crystal; symmetry; theory; remark; result
monolayer GaS/TiSe₂; -; ML-r2SCAN+rVV10; -; unrelaxed work of separation 0.2 J/m²
Sr₂CaRu₂; P4/mbm; ML-DFT-r2SCAN; -; estimated band gap 0.0 eV
Sr2AgAs2; C2/m; ML-r2SCAN+rVV10; -; bulk modulus 51 GPa
AgMgGaF₆; P3̄1c; ML-r2SCAN+U; without LO-TO splitting; highest zone-center phonon frequency 557 cm-1
glassy Hf₃₁.₂Y₅.₅O₄₈.₈N₁₄.₆; -; ML-r2SCAN+rVV10; a learned potential made the glass; formation energy -3.3 eV/atom
Mo₃Te₇; Im3̄m; ML-DFT-r2SCAN; -; phonon-limited resistivity at 300 K 225 μΩ cm
Ba₁₁Ru₃PbO₁₅; P4₁22; ML-DFT-r2SCAN; -; mean electron effective mass 4 m_e
Hf₂SbSe₂; R3̄m; ML-r2SCAN+rVV10; -; shear modulus 24 GPa